compound; space group; system; functional; remark; result
3C-SiC(110)/NbRh3 interface; -; -; ML-r²SCAN with HSE06 band edges; this method failed a lab check; ΦBn 0.76 eV
SiAs2; Pbam; (201) surface; ML-DFT (r2SCAN); -; H adsorption energy (r2SCAN) 0.67 eV